These calculated values have been blurred a little, so none is exact

{"formula": "cubic GaAs", "case": "Ga-site Zn next to a vacancy on the As sublattice (Zn_Ga–V_As)", "xc": "approximate HSE06", "remark": "the host may rearrange around Zn_Ga–v_As(-2)", "(0/2-) CTL above the VBM [eV]": 0.95}